Estimated by a model fitted to DFT

rock-salt MgO, nearest-neighbor pair of a Cl atom at an interstitial site and Al at a Mg site by estimated HSE06 -> binding energy (attraction positive) for Al_Mg(+1) + Cl_i(-1) → Al_Mg–Cl_i(0) 0.79 eV
β-Ga2O3, substitutional Na on the Ga site paired with In substituting for Ga at nearest-neighbour distance by surrogate HSE06 (remark: shallow levels aren't counted) -> E(-1/-2) − E_VBM 1.39 eV
θ-Al2O3, interstitially diffusing W [+6] by ML-r2SCAN -> diffusion barrier 2.76 eV
cubic Y2O3 [Ia-3], F on O's site next to interstitial Cl by ML-predicted HSE06 (remark: shallow levels aren't counted) -> distance of the +3/+2 level below the conduction band 5.59 eV
bulk hexagonal BN, W at a site normally held by B and the Br-on-N substitution side by side by surrogate HSE06 -> fixed-charge binding energy (q = +2) 0.88 eV
wurtzite AlN [P63mc], first-neighbour pair formed by the C_i defect and interstitial N by ML-HSE06 -> energy gain upon C_i(0) + N_i(0) → C_i–N_i(0) 2.58 eV
bixbyite In2O3, Na occupying one In site immediately neighbouring interstitial Li by ML-estimated HSE06 (remark: shallow levels aren't counted) -> E(+1/0) − E_VBM 0.5 eV
diamond cubic Si [Fd-3m], interstitial C atom immediately neighbouring a single Ni interstitial by estimated HSE06 -> complex binding energy for total charge -1 0.92 eV
wurtzite GaN [P63mc], Ta on Ga's site next to Zr on Ga's site by ML-predicted HSE06 (remark: shallow levels aren't counted) -> ε(+3/+2) referenced to the valence band edge 1.96 eV
HfZrO4 [Pc], nearest-neighbor pair of a Li interstitial and Y at a Zr site, an ordered alloy by estimated HSE06 (remark: shallow levels aren't counted) -> ε(0/-2) referenced to the valence band edge 5.33 eV
SiGe, ordered as zinc blende (the real alloy is random), 1NN complex of N occupying one Si site with P substituting for Si by ML-predicted HSE06 (remark: shallow levels aren't counted) -> ε(+2/+1) − E_V 0.04 eV
zinc-blende GaP [F-43m], Re on Ga's site next to Zr on Ga's site by ML-predicted HSE06 -> binding energy, neutral complex from neutral partners 0.56 eV
α-quartz GeO2 [P3121], Ag_Ge-S_O complex by ML-predicted HSE06 -> binding energy of the neutral pair 3.52 eV
monoclinic HfO2, Sn on the Hf sublattice next to the K_Hf substitutional defect by ML-predicted HSE06 (remark: shallow levels aren't counted) -> transition level above valence band (+1/0) 0.89 eV
4H-SiC, nearest-neighbour pair of the S-on-Si substitution and As substituting for Si by ML-estimated HSE06 (remark: shallow levels aren't counted) -> transition level below conduction band (+3/+2) 1.88 eV
α-quartz SiO2, Ag atom occupying a Si site paired with a K atom at an interstitial site by estimated HSE06 -> binding energy for Ag_Si(-3) + K_i(+1) → Ag_Si–K_i(-2) 3.17 eV